ML estimates for materials that may not exist (not first-principles results):

## Ca2 Mg1 O3 (P6₃/mmc, #194)
ML-HSE06 results
ion-clamped dielectric constant: 3.29

## Cd8 Ge3 O24 Se2 Si3 Zn6 (P-1, #2)
ML-HSE06 results
ion-clamped dielectric constant: 3.56

## Rb2CdAg2GeBr8 (Pmmm)
ML-HSE06 results
ion-clamped dielectric constant: 4.09

## Co1 Mg2 Nb2 O8 (C2/c, #15)
ML-r²SCAN+U and HSE06 results
ion-clamped dielectric constant: 4.21

## Be1 Ca1 O11 Sb2 Ti2 (C2, #5)
ML-HSE06 results
ion-clamped dielectric constant: 3.88

## Bi1 F1 P2 Sr5 (I4/mcm, #140)
ML-r²SCAN results
high-frequency dielectric constant ε_∞ (r2SCAN): 7.85

## Al6 Ba5 O14 (Cmc2₁, #36)
ML-r²SCAN results
ion-clamped dielectric constant: 3.04

## Si2Sb3H18C4N6 (Cc)
ML-HSE06 results
ion-clamped dielectric constant: 3.96

## ordered SrSe₀.₈Te₀.₂ (Immm, #71)
ML-r²SCAN and r²SCAN+rVV10 results
ion-clamped dielectric constant: 4.86

## YBiSe3 (Pnma)
ML-r²SCAN results
high-frequency dielectric constant ε_∞ (r2SCAN): 9.8

## neodymium(III) arsenate (I4₁/amd, #141)
ML-r²SCAN results
high-frequency dielectric constant ε_∞ (r2SCAN): 3.31

## La6 O20 P4 Sr1 (P-1, #2)
ML-HSE06 results
ion-clamped dielectric constant: 3.29

## Cu2 Ge5 Se6 Te4 Zn1 (P2₁, #4)
ML-r²SCAN results
ion-clamped dielectric constant: 11.2

## O6 Sn1 Ta2 (P31m, #157)
ML-r²SCAN results
high-frequency dielectric constant ε_∞ (r2SCAN): 4.96

## Ba3 O4 Zn1 (Cmmm, #65)
ML-HSE06 results
ion-clamped dielectric constant: 3.80

## TlAgHg6Sb2O12 (P21)
ML-HSE06 results
ion-clamped dielectric constant: 4.56